Estimates for ideal, clean interfaces

Compound	Theory	Ideal work of separation (W_sep) [J/m²]
cubic YZn(111) on a hexagonal Zr3Al3C5(0001) substrate	surrogate r2SCAN+rVV10	2.19
cubic YPt3(100) on a D0a Cu3Al(001) substrate	surrogate r2SCAN+rVV10	3.85